{"formula": "Co3P", "sg": "P4mm", "xc": "ML-DFT (r2SCAN)", "largest atomic magnetic moment [μ_B]": 1.64}